Estimates, from a fitted model

# ML-estimated lattice constant c [Angstrom]; ML-estimated volume per atom V₀ [Å³]
tetragonal CeMn3Ge (I4/mmm, tetragonal): 7.70 17.38
tetragonal Mn3Ge0.2P0.8 (I-4, tetragonal): 4.590 12.55
tetragonal Ti0.15Co0.283Ta0.4536Nb0.1134PbO3 (P4mm, tetragonal): 8.66 13.36
Sr3NiIr2O9 (P63/mmc): 12.06 12.31
DySi3Cu (I4mm): 12.77 16.82
tetragonal Ca2Cu3(ClS2)2 (I4/mmm, tetragonal): 15.22 19.87
trigonal Rh0.4Ir0.6Te1.8 (P-3m1, trigonal): 6.81 23.1
hexagonal GdPt2Ga (P63/mmc, hexagonal): 8.07 18.67
tetragonal V(Ga2Fe)4 (I4/mmm, tetragonal): 5.76 14.04
rhombohedral BaLi2Ni2C2 (R-3m, rhombohedral): 12.49 15.64
tetragonal FeF (P42/mmc, tetragonal): 4.936 12.06
DyY4Ga3O12 (R32): 11.87 13.33
TiAgSe2 (P-3m1): 8.86 20.4
tetragonal CeCu9Ge4 (I4/mcm, tetragonal): 8.00 14.14
tetragonal Lu0.13Tb0.87VO4 (I41/amd, tetragonal): 6.24 13.49
tetragonal Hf2.02Ni2Sn0.98 (P42/mnm, tetragonal): 4.821 16.77
tetragonal Te8HOsN2O3F6 (P-421m, tetragonal): 7.62 20.4
rhombohedral Lu0.5Ce0.5Ni3 (R-3m, rhombohedral): 22.42 14.29
RbYNb2O7 (P4/mmm): 15.62 14.73
CsK2EuP2O8 (P-3m1): 8.81 15.73
tetragonal Co1.98Ni0.02Pd2Sn (P4/mbm, tetragonal): 5.54 14.36
TbAgMgP2 (P-3m1): 6.55 20.5
trigonal Li4Tl2WO6 (P-3m1, trigonal): 6.80 13.25
trigonal LiGaAs2Se6 (P-31c, trigonal): 13.43 24.6
tetragonal SmP2Pt2 (I4/mmm, tetragonal): 9.73 16.65
CdGaI4 (I-4): 12.47 39.5
Zr31In20 (I4/mcm): 6.50 22.6
Nb5As4 (I4/m): 3.215 17.93
tetragonal LaCo4B4 (I41/acd, tetragonal): 8.37 10.82
tetragonal Ho2TeSe2 (I4/mmm, tetragonal): 16.27 29.6
BaLi2GeO4 (P63cm): 7.46 12.99
Gd2Al6CuSi4 (R-3m): 31.42 19.35